Note: every value here is a machine-learned estimate of the named method's result; none was calculated or measured. Some random noise has been added.

With exchange and correlation described by ML-hybrid DFT (HSE06), the pairing energy (neutral defects, > 0 is attractive) for interstitial Cu next to interstitial W in cubic BAs (F-43m) is about 0.52 eV.
For a nearest-neighbor W_i–Pd_Zr pair in zircon (ZrSiO4), ML-hybrid DFT (HSE06) gives the binding energy (positive if bound) for neutral defects as about 7.30 eV.
With exchange and correlation described by ML-hybrid DFT (HSE06), the binding energy of the complex for neutral pair from neutral constituents (positive means attraction) for a manganese atom occupying a silicon lattice site neighboring a cobalt interstitial (Mn<sub>Si</sub>–Co<sub>i</sub>) in 4H-silicon carbide (P6<sub>3</sub>mc) is 2.8 eV.
In the ML-r2SCAN+rVV10 description of Nb(110)/MgTiO3(10-14) with N at 0.56 monolayer coverage between film and substrate (remark: this method failed a lab check: a work of adhesion's change between two substrates), the work of separation is about 1.59 J/m^2.
The value we adopt for the ML-DFT (r2SCAN) dopant segregation energy of As on a host lattice site at the buried interface of Y0.9Hf0.1O1.55-covered SiGe3(001) (remark: an idealized interface; a learned potential made the glass) is about -0.1 eV.
When a single Sc interstitial sitting between the Al2Ti2O7 film and the Si(001) surface (remark: an idealized interface; a learned potential made the glass) is treated with ML-DFT (r2SCAN), the dopant segregation energy is -3.15 eV.
Evaluating the relaxed work of separation (impurity left on the energetically preferred surface) for the Mo(110)/N-terminated Ta2N(11-21) stack with 6.9 atoms/nm² of Cl between the layers (remark: not checked against measurements) with ML-DFT (r2SCAN) gives 0.1 J/m^2.
As for a gold–carbon defect pair (Au_Ge–Cᵢ) in diamond-cubic Ge, the binding energy (positive if they attract) (between neutral defects) with ML-hybrid DFT (HSE06) comes out at about 0.7 eV.
Evaluating the binding energy (positive if they attract) (between neutral defects) for the complex formed by substitutional Bi on the O site and substitutional Hf on the Cu site (Bi(O)–Hf(Cu)) in cuprite (cuprous oxide) with ML-hybrid DFT (HSE06) gives 1.99 eV.
For reference, the ML-DFT (r2SCAN) segregation energy (best interface site versus semiconductor bulk, negative values favour pile-up) for a single Ge atom replacing Si at the interface that Si(001) forms with LaSn3 (remark: an idealized interface) is about 0.0 eV.
Next is In(101) deposited over S at a dose of 4.6e14 cm^-2 on baddeleyite-structured HfO2(-111) (remark: this method failed a lab check: a work of adhesion's change between two substrates), where ML-r2SCAN+rVV10 puts the relaxed film-substrate work of separation at 1.0 J/m^2.
ML-hybrid DFT (HSE06) | Ru on Si's site next to interstitial vanadium in ZrSiO4 (I41/amd) | E_bind (positive = bound) for neutral defects | 5.8 eV
For a system consisting of C_O–Sr_Be in wurtzite BeO (P63mc), the ML-hybrid DFT (HSE06) pair binding energy (positive = bound) for neutral pair from neutral constituents is 1.26 eV.
The ML-DFT (r2SCAN) interfacial segregation energy (energy at the preferred interface site, taking the semiconductor interior as zero) for Bi on a host lattice site where HfSiO4 meets Si(001) (remark: an idealized interface; a learned potential made the glass) is -0.47 eV.
Density functional theory with ML-hybrid DFT (HSE06) puts the binding energy (positive if they attract) (between neutral defects) for N on F's site next to N on F's site in CaF2 (Fm-3m) at 6.61 eV.
